# Estimates from a network trained on simulations for known or invented materials

PdMg₃O₄F₂ in Pnma, #62
functional: ML-DFT-HSE06
optical dielectric constant: 3.70

NiBi₂O₄ in Cmce, #64
functional: ML-DFT-HSE06
optical dielectric constant: 6.02

ScSeO₃Cl in Pnma, #62
functional: ML-DFT-HSE06
optical dielectric constant: 3.30

scandium iodate (Sc(IO₃)₃) in Cc, #9
functional: ML-DFT-HSE06
optical dielectric constant: 3.62

WGa₃Hf₃N₁₁ in C2/m, #12
functional: ML-DFT-r2SCAN
optical dielectric constant: 8.2

BeLiSb in F4̄3m, #216
functional: ML-DFT-r2SCAN
optical dielectric constant: 10.6

Al₁₀Ga₂MgSr₅O₂₄ in C2, #5
functional: ML-DFT-r2SCAN
high-frequency dielectric constant ε∞ (r2SCAN): 2.82

InSiAs in P3m1, #156
functional: ML-DFT-r2SCAN
high-frequency dielectric constant ε∞ (r2SCAN): 12.5

SbSiS₃ in R3̄, #148
functional: ML-HSE06, on the structure from r2SCAN
optical dielectric constant ε∞ calculated with HSE06: 7.93

cadmium metasilicate (CdSiO₃) in Ibam, #72
functional: ML-DFT-r2SCAN
optical dielectric constant: 3.12

In₃Cr₆ScO₂₄ in P1, #1
functional: ML-DFT-HSE06
optical dielectric constant: 3.31

Sr7Pt(GaO3)6 in R-3
functional: ML-DFT-r2SCAN
optical dielectric constant: 3.66

MnNa₃H₅ in I4/mcm, #140
functional: ML-DFT-HSE06
optical dielectric constant: 3.15

BaSrSiRh₂O₇ in P1̄, #2
functional: ML-DFT-HSE06
optical dielectric constant: 4.37

MgCd3Se4 in I-42m
functional: ML-DFT-r2SCAN
high-frequency dielectric constant ε∞ (r2SCAN): 5.72

CuMg₁₁Se₈S₄ in P1, #1
functional: ML-DFT-r2SCAN
high-frequency dielectric constant ε∞ (r2SCAN): 5.02

MoBa₂O₅ in Cmc2₁, #36
functional: ML-DFT-r2SCAN
optical dielectric constant: 3.50

C14H18 in P21/c
functional: ML-DFT-r2SCAN
high-frequency dielectric constant ε∞ (r2SCAN): 2.76

rubidium tetrafluoroberyllate (Rb₂BeF₄) in P31m, #157
functional: ML-DFT-HSE06
optical dielectric constant: 1.93

Al₂Na₂SeS₃ in C2, #5
functional: ML-HSE06, on the structure from r2SCAN
optical dielectric constant ε∞ calculated with HSE06: 3.74

Cd₃Te₂Se in Pmmn, #59
functional: ML-r2SCAN and r2SCAN+rVV10
optical dielectric constant: 7.20

BaZn₃Ta₂O₁₀H₂ in R3̄m, #166
functional: ML-r2SCAN+U and HSE06
optical dielectric constant: 3.66

Tl5MnZrNbO5F6 in P4
functional: ML-PBEsol+U
optical dielectric constant: 4.88

Cd₂Tl₂LiBaK₄Br₁₃ in P2₁/m, #11
functional: ML-DFT-HSE06
optical dielectric constant: 3.28